Values estimated by a neural network for materials that may not exist:

According to ML-r2SCAN+U, TiMoF6 in C2/m, no. 12 has an orientation-averaged linear expansion coefficient α(300 K) of 15.1 ppm/°C.
At the ML-DFT-r2SCAN level, LiYGe in F-43m, no. 216 shows an orientation-averaged linear expansion coefficient α(300 K) of 12.5 ppm/°C.
At the ML-r2SCAN, quasi-harmonic to first order level, VNiRu in Pnma, no. 62 shows an αV/3 at 300 K (r2SCAN) of 8.5 ppm/°C.
At the ML-r2SCAN, quasi-harmonic to first order level, LuCuO2 in R-3m, no. 166 shows an αV/3 at 300 K (r2SCAN) of 2.2 ppm/°C.
According to ML-r2SCAN, quasi-harmonic to first order, MgSi5Sn12Ge2 in Cm has an αV/3 at 300 K (r2SCAN) of 6.2 ppm/°C.
At the ML-r2SCAN, quasi-harmonic to first order level, LuSiAl2 in Cmcm, no. 63 shows an αV/3 at 300 K (r2SCAN) of 12.3 ppm/°C.
At the ML-r2SCAN, quasi-harmonic to first order level, LiZr2Zn3 in P4332, no. 212 shows an αV/3 at 300 K (r2SCAN) of 13.2 ppm/°C.
According to ML-r2SCAN+rVV10, plumbous oxide (PbO) in C2, no. 5 has an orientation-averaged linear expansion coefficient α(300 K) of 15.3 ppm/°C.
According to ML-r2SCAN, quasi-harmonic to first order, RuNa2Zn in P4/mmm, no. 123 has an αV/3 at 300 K (r2SCAN) of 27.0 ppm/°C.
According to ML-DFT-r2SCAN, HfCrSn2 in Cmmm, no. 65 has an orientation-averaged linear expansion coefficient α(300 K) of 12.8 ppm/°C.
At the ML-r2SCAN, quasi-harmonic to first order level, TePPdSe2 in R-3m shows an αV/3 at 300 K (r2SCAN) of 14.9 ppm/°C.
At the ML-DFT-r2SCAN level, Cu2GeO4 in Pnma, no. 62 shows an orientation-averaged linear expansion coefficient α(300 K) of 8.1 ppm/°C.
At the ML-r2SCAN, quasi-harmonic to first order level, CaSb2Sc16 in Cmmm, no. 65 shows an αV/3 at 300 K (r2SCAN) of 11.3 ppm/°C.
At the ML-r2SCAN+rVV10, quasi-harmonic to first order level, Sn5Se7 in P-1, no. 2 shows an αV/3 at 300 K (r2SCAN) of 14.5 ppm/°C.
At the ML-r2SCAN+U level, ScAlCr4O13 in Cmce shows an orientation-averaged linear expansion coefficient α(300 K) of 4.9 ppm/°C.
According to ML-DFT-r2SCAN, Hf2IrPt in I4132 has an orientation-averaged linear expansion coefficient α(300 K) of 7.9 ppm/°C.
According to ML-DFT-r2SCAN, NpP2 in Cmcm, no. 63 has an orientation-averaged linear expansion coefficient α(300 K) of 10.6 ppm/°C.
At the ML-r2SCAN, quasi-harmonic to first order level, Be3Al3Rh14 in Cc, no. 9 shows an αV/3 at 300 K (r2SCAN) of 8.8 ppm/°C.
According to ML-DFT-r2SCAN, Co2NiIn in Fm-3m, no. 225 has an orientation-averaged linear expansion coefficient α(300 K) of 14.4 ppm/°C.
According to ML-r2SCAN, quasi-harmonic to first order, SnTaNbO6 in Cc, no. 9 has an αV/3 at 300 K (r2SCAN) of 4.9 ppm/°C.
At the ML-r2SCAN, quasi-harmonic to first order level, Sc9ThN10 in Cmmm, no. 65 shows an αV/3 at 300 K (r2SCAN) of 8.2 ppm/°C.
According to ML-r2SCAN, quasi-harmonic to first order, KLuPb5Se4O8 in C2/m, no. 12 has an αV/3 at 300 K (r2SCAN) of 13.6 ppm/°C.
According to ML-DFT-r2SCAN, NaVP2S6 in P-1 has an orientation-averaged linear expansion coefficient α(300 K) of 20.8 ppm/°C.
According to ML-r2SCAN+rVV10, quasi-harmonic to first order, BiAuSe in P3m1, no. 156 has an αV/3 at 300 K (r2SCAN) of 17.3 ppm/°C.